ML-DFT-r2SCAN predicts that Mg6GeO8 [#225] has an E_form of -2.77 eV atom⁻¹.
ML-DFT-r2SCAN gives a La3Ag5As3F7(11-1) slab [#12] a surface energy σ of 0.56 J/m^2.
ML-DFT-r2SCAN gives Ba2SrAg3O6 [#123] an E_form of -1.58 eV atom⁻¹.
ML-r²SCAN+rVV10 gives bilayer ZrTeSe (remark: this method failed a lab check) a separation energy per unit area of 0.295 J/m^2.
ML-DFT-r2SCAN gives GdCu3O3 [#17] a hole effective mass mh* of 4.4 m_e.
ML-DFT-r2SCAN gives lithium aluminum disulfide (LiAlS2) [#33] (temperature: 300) an isotopically pure average lattice thermal conductivity at 300 K (r2SCAN, BTE) of 15.4 W m-1 K-1.
ML-DFT-r2SCAN gives AlY on a-HfO2 (remark: a learned potential made the glass) a work per unit area to separate the interface without relaxation of 3.04 J/m^2.
ML-r²SCAN+rVV10 predicts that Tl2BiAuBr6 [#167] has a hole effective mass mh* of 0.96 m_e.
ML-r²SCAN+rVV10 with HSE06 band edges gives 1L ZrS2 on a ZrSiSe electrode (remark: this method failed a lab check) an electron Schottky barrier of 0.28 eV.
ML-DFT-r2SCAN predicts that a Zn7Ag4Ir4Pt(11-20) slab [#147] has a surface energy σ of 1.41 J/m^2.
ML-DFT-r2SCAN predicts that ZnS(001) with a Gd3Si5 overlayer has an interface energy of -0.63 J/m^2.
ML-DFT-r2SCAN gives non-crystalline In–As–P–Se (7 at.% In, 10 at.% As, 22 at.% P and 61 at.% Se) (remark: a learned potential made the glass) a zero-frequency dielectric constant of 12.5.
ML-DFT-r2SCAN gives the Ir–W exchange defect in WCr5Ir6 [#10] (charge: 0) an energy required to interchange two atoms on nearby lattice sites of 0.15 eV.
ML-r²SCAN with HSE06's shift predicts that non-crystalline silicon zirconium oxide (Si0.7Zr0.3O2) (remark: a learned potential made the glass; this method failed a lab check) has an estimated Tauc bandgap Eg of 5.88 eV.
ML-r²SCAN+rVV10 gives Y2BiO2(001) (I4/mmm) on top of BN(100) (F-43m) (remark: this method failed a lab check) a work of separation per unit area of 3.26 J/m^2.
ML-HSE06+D3 predicts that ordered Cd0.5Zn0.5O [#122] has a total (electronic + ionic) dielectric constant of 10.3.
ML-r²SCAN+rVV10 gives amorphous Ba40Al38Ge22 oxide (remark: a learned potential made the glass) a density (d) of 4.37 g cm⁻³.
ML-DFT-r2SCAN predicts that the (001) surface of YTa2N4 [Cmcm] has a surface energy σ of 1.78 J/m^2.
ML-r²SCAN with HSE06 band edges predicts that H-terminated diamond(111) with a Ru2B3 overlayer (remark: this method failed a lab check) has an electron Schottky barrier of 4.65 eV.
ML-DFT-r2SCAN predicts that Sr3SiSb4 [Pnma] has a compression modulus of 33.7 GPa.
ML-r²SCAN+rVV10 predicts that C4H8Br4Si [#114] has a conduction-band effective mass of 1.46 m_e.
ML-HSE06 + spin-orbit coupling predicts that the Ga0.3125Al0.6875Sb/InAs heterojunction, coherently strained to (110)-oriented GaAs (remark: this method failed a lab check) has a conduction band offset ΔEc (positive if lower in Al0.6875Ga0.3125Sb) of -0.39 eV.
ML-DFT-r2SCAN predicts that InPd12Zn3 [#71] has an estimated band gap Eg of 0.00 eV.
ML-DFT-r2SCAN predicts that a-Fe–Zr–P (64 at.% Fe, 5 at.% Zr and 31 at.% P) (remark: a learned potential made the glass) has a formation energy per atom of -0.27 eV atom⁻¹.
ML-DFT-r2SCAN gives GaSb3(PO4)6 [#46] a hole effective mass mh* of 11.5 m_e.
ML-DFT-r2SCAN predicts that crystalline TaAlC2 on amorphous Al2O3 (remark: a learned potential made the glass; this method failed a lab check) has an effective work function of 4.31 eV.
ML-r²SCAN+rVV10 gives a C4H6S3(011) slab [#14] a surface energy σ of 0.13 J/m^2.
ML-DFT-PBEsol gives Gd5O2 [#12] an E_form of -1.63 eV atom⁻¹.
ML-DFT-r2SCAN gives non-crystalline HfTiAlLaOx (Hf:Ti:Al:La = 36:34:16:14) (remark: a learned potential made the glass) a zero-frequency dielectric constant of 20.7.
ML-DFT-r2SCAN predicts that PtAuZnGe2 [#119] has a compression modulus of 116 GPa.
ML-HSE06+D3 predicts that RbSrCuB2Se8 [#14] has an estimated band gap Eg of 2.31 eV.
ML-DFT-r2SCAN gives crystalline HfVN2 on amorphous ZrO2 (remark: a learned potential made the glass) a work per unit area to separate the interface without relaxation of 2.59 J/m^2.